Approximate values from a learned model for materials that may not exist (not simulated directly)

- SiC in R3m, interstitial H (Hᵢ), at the defect's most favorable μ limit: ML-r²SCAN with HSE06 band edges (remark: further charges may be stable) midgap formation energy 2.79 eV
- AlCuTeSe in Cc: ML-r²SCAN+rVV10 electron effective mass 0.172 m0
- La₁₂Sb₃S₂Cl₃O₁₈ in P1̄: ML-DD-r²SCANH with spin-orbit coupling estimated band gap Eg 2.29 eV
- GaNa₃H₆ in P2₁/c: ML-hybrid DFT (HSE06) estimated band gap Eg 4.12 eV
- Al₂Sr₃Sb₄ in C2/c, interstitial H (Hᵢ): an ML model of the study of a defect (r²SCAN+rVV10, against HSE06's band edges) (remark: further charges may be stable) defect formation enthalpy at mid-gap EF under the growth conditions most favourable to the defect 0.96 eV
- VGaInF₆ in P312: ML-hybrid DFT (HSE06) electronic contribution to the dielectric constant 2.42
- Ag₁₁Al₃La₄Ge in P4/nmm: ML-DFT (r2SCAN) K0 79 GPa
- Zn₁₇Al₃ZrHf₃ (021) surface in Pm: ML-DFT (r2SCAN) H adsorption energy (r2SCAN) -0.60 eV
- Al₈V₄Sc (111) surface in I4/mmm: ML-DFT (r2SCAN) specific surface energy 1.87 J/m^2
- TiCa₂O₄ in Pbam, T/K = 300: ML-DFT (r2SCAN) kL (no isotope scattering) 4.9 W m⁻¹ K⁻¹
- ScGa3 on GaN(000-1): ML-DFT (r2SCAN) interfacial energy 0.41 J/m^2
- Rh₂ZnO₄ (100) surface in Fd3̄m, from the bulk band edges: ML-DFT (r2SCAN) ionization energy 4.89 eV